## V$_2$O$_9$W$_2$ [P2$_1$/c, #14], Mo-for-vanadium substitution
ML-DFT-HSE06 results
remark: further charges may be stable
(+/0) charge transition level above the VBM: 1.6 eV